Estimated by a model fitted to DFT

TiB2(10-12)/Ag2BaSnS4(001) / estimated r2SCAN+rVV10 (remark: this method failed a lab check: work of separation) / W_sep: 2.4 J/m²
Si(111)/CaSO4(001) / estimated r2SCAN+rVV10 / W_sep: 0.7 J/m²
Ta(110) coating on CoSi2(110) (fluorite type) / estimated r2SCAN+rVV10 (remark: this method has passed no lab check, and failed one on pairs that react) / W_sep: 4.4 J/m²